Surrogate-model predictions

Within surrogate HSE06, Na in place of one In atom paired with P on the As site in CuAu-I ordered InGaAs2 (an ordered alloy) is found to have a binding energy (positive if they attract) (Na_In(-2) + P_As(0) → Na_In–P_As(-2)) of 0.13 eV.

Y on the Zr sublattice paired with Cu on the Zr sublattice at nearest-neighbour distance in monoclinic ZrO2 was studied in ML-predicted HSE06, where its fixed-charge binding energy for Cu_Zr(+1) + Y_Zr(-1) → Cu_Zr–Y_Zr(0) equals 1.06 eV.

Within estimated HSE06, Lu on the In site beside a Be_In substitution in zinc-blende InP [F-43m] is found to have a binding energy for all-neutral constituents of 0.07 eV.

Within surrogate HSE06, a H atom at an interstitial site beside P on the Al site in wurtzite AlN [P63mc] is found to have a binding energy with pair and constituents neutral of 2.83 eV.

Within estimated HSE06, a nearest-neighbor pair of an extra, interstitial F atom and an extra, interstitial Cu atom in wurtzite BeO [P63mc] is found to have a fixed-charge binding energy for Cu_i(+2) + F_i(0) → Cu_i–F_i(+2) of 0.77 eV.

An extra, interstitial Be atom paired with a Cr_i interstitial in theta-Al2O3 was studied in estimated HSE06, where its binding energy with the Fermi level at mid-gap equals -0.84 eV.

Within ML-estimated HSE06, a complex of a Ga_Al substitution and a lithium atom at an interstitial site in rhombohedral perovskite LaAlO3 is found to have a pair binding energy for a Fermi level at the conduction band's bottom of 0.08 eV.

Within ML-estimated HSE06, the Ag_C-V_Si pair in 3C-SiC is found to have a binding energy (positive if they attract) (Ag_C(0) + v_Si(0) → Ag_C–v_Si(0)) of 5.12 eV.

The Ca_B-Mn_i pair in bulk hexagonal BN was studied in surrogate HSE06, where its binding energy (Fermi level at mid-gap) equals 2.85 eV.

Within ML-estimated HSE06, Se at a Si site beside Na at a Si site in zinc-blende SiGe [F-43m] (an ordered alloy) is found to have a binding energy (positive if they attract) (Na_Si(-1) + Se_Si(+2) → Na_Si–Se_Si(+1)) of 0.99 eV.

A vacant Ga site beside the Ga vacancy in crystalline InGaZnO4, with Ga and Zn ordered in rows was studied in ML-predicted HSE06, where its binding energy in the neutral charge state equals 1.19 eV.

A complex of tellurium in place of one oxygen atom and interstitial sodium in β-Ga2O3 was studied in ML-HSE06, where its binding energy (positive if they attract) (Te_O(+2) + Na_i(+1) → Te_O–Na_i(+3)) equals -0.37 eV.

Within ML-predicted HSE06, substitutional Mg on the W site directly beside Mg substituting for W in 2H-WS2 [P63/mmc] is found to have an energy released by the reaction Mg_W(-1) + Mg_W(-1) → Mg_W–Mg_W(-2) of 0.86 eV.

Within ML-HSE06, a V_As vacancy paired with a Cr_i interstitial in zinc-blende GaAs [F-43m] is found to have a neutral binding energy of 2.1 eV.

Al on Mo's site next to Ti on Mo's site in 2H-MoS2 [P63/mmc] was studied in ML-HSE06, where its binding energy for E_F pinned at mid-gap equals -0.33 eV.

Within estimated HSE06, substitutional W on the In sublattice beside As substituting for In in bixbyite In2O3 is found to have a complex binding energy with E_F at mid-gap of -1.31 eV.